Neural-network predictions for real and hypothetical materials:

At the ML-r2SCAN level, Ag₄InF₇ in P-1, No. 2 shows a highest polar longitudinal frequency of 526 cm-1.
At the ML-HSE06 + spin-orbit coupling level, an In₀.₁₂₅Ga₀.₈₇₅As₀.₂₅Sb₀.₇₅/In₀.₄₃₇₅Al₀.₅₆₂₅As₀.₅Sb₀.₅ heterostructure on a (110) GaAs substrate shows an estimated second layer's gap of 0.77 eV.
According to ML-r2SCAN+rVV10 shifted to the HSE06 gap, Cs2ZnTe2 in Ibam has an estimated onset above band gap of 0.217 eV.
At the ML-r2SCAN shifted to the HSE06 gap level, CaSn(SO₄)₃ in R3, No. 146 shows a refractive index at 589 nm of 1.58.
At the ML-r2SCAN level, YCoSi2 in Cmcm shows a universal anisotropy index of 0.200.
According to ML-r2SCAN, Ba₂PdGe₆Si₄ in R-3m, No. 166 has a resistivity times mean free path along best axis of 34.3 ×10⁻¹⁶ Ω m².
According to ML-r2SCAN+rVV10, AlTiTaO₆ in C2, No. 5 has a vibrational free energy (1000 K) of -168 meV/atom.
According to ML-r2SCAN shifted to the HSE06 gap, Mg₄OF₆ in P4₂/nmc, No. 137 has an efficiency of an ideal solar cell 0.5 μm thick by direct absorption of 0.0 %.